compound, symmetry, functional, ħω_p [eV]
ScPd4Pt, "Pm, monoclinic", ML-r2SCAN meta-GGA, 4.04
Mg2InNi2GeRh2, "R-3m, rhombohedral", ML-r2SCAN meta-GGA, 5.00
Ba14Ga2Bi3Sb4, P1, ML-r2SCAN+rVV10, 0.71
TaPd2Se4, "P2_1/m, monoclinic", ML-r2SCAN+rVV10, 2.06
FeTi5N6, "C2/m, monoclinic", ML-r2SCAN meta-GGA, 3.92
Ga5Ag2Sb, I4/mmm, ML-r2SCAN meta-GGA, 7.84
Sr2ZrRh4Si3, Pmm2, ML-r2SCAN meta-GGA, 2.92
LiCu3Si, "R3m, rhombohedral", ML-r2SCAN meta-GGA, 6.75